Within ML-r2SCAN+rVV10, non-crystalline As5Te45Se50 (remark: a learned potential made the glass) is found to have a per-atom formation energy of 0.1 eV per atom. Within ML-r²SCAN, amorphous Fe59B26Hf15 (remark: a learned potential made the glass) is found to have a per-atom formation energy of -0.1 eV per atom. Within ML-r2SCAN+rVV10, non-crystalline 36.1In2O3–32.7ZnO–20.4SiO2–10.9GeO2 (mol%) (remark: a learned potential made the glass) is found to have a per-atom formation energy of -1.9 eV per atom. Within ML-r2SCAN+rVV10, non-crystalline Ca22As9Se56Te13 (remark: a learned potential made the glass) is found to have a per-atom formation energy of -0.6 eV per atom. non-crystalline 86HfO2–14BaO (mol%) was studied in ML-r2SCAN+rVV10 (remark: a learned potential made the glass), where its per-atom formation energy equals -3.7 eV per atom. Within ML-r²SCAN, a-Zr59Hf28Ni13 (remark: a learned potential made the glass) is found to have a per-atom formation energy of 0.0 eV per atom. Within ML-r2SCAN+rVV10, non-crystalline Al33N34H15C18 (2.658 g/cm3) (remark: a learned potential made the glass) is found to have a per-atom formation energy of -0.9 eV per atom. Within ML-r2SCAN+rVV10, amorphous Zr59Al29Si12 oxide (remark: a learned potential made the glass) is found to have a per-atom formation energy of -3.4 eV per atom. Within ML-r2SCAN+rVV10, amorphous In48Sb32Sr20 oxide (remark: a learned potential made the glass) is found to have a per-atom formation energy of -2.0 eV per atom. non-crystalline Ta0.72Ba0.15Ti0.13O1.32N0.593 was studied in ML-r2SCAN+rVV10 (remark: a learned potential made the glass), where its per-atom formation energy equals -2.6 eV per atom. a-Ni81B13Co6 was studied in ML-r²SCAN (remark: a learned potential made the glass), where its per-atom formation energy equals 0.0 eV per atom. Within ML-r2SCAN+rVV10, amorphous Ge4S55Sn41 (remark: a learned potential made the glass) is found to have a per-atom formation energy of -0.3 eV per atom.